Approximate values: calculated results with some random noise added.

Applied to C on N's site next to Ca on Ga's site in wurtzite GaN (P63mc), approximate r2SCAN gives the metastable (+1/+2) level relative to the valence band maximum as 0.79 eV.
For the (Al<sub>Hf</sub> + S<sub>O</sub>) complex in monoclinic HfO<sub>2</sub> (P2<sub>1</sub>/c, monoclinic) (remark: a level of Al_Hf–S_O may be missing), approximate HSE06 gives the metastable (-1/0) level relative to the valence band maximum as 1.38 eV.
The value we adopt for the approximate r2SCAN metastable (-2/-1) level relative to the valence band maximum of Sc on Zr's site next to Sc on Zr's site in monoclinic ZrO2 (P21/c) is 0.03 eV.
Within approximate r2SCAN, the metastable (-2/-1) level relative to the valence band maximum for the (V<sub>O</sub> + V<sub>O</sub>) complex in o-HfO<sub>2</sub> (Pca2<sub>1</sub>, orthorhombic) comes to about 4.29 eV.
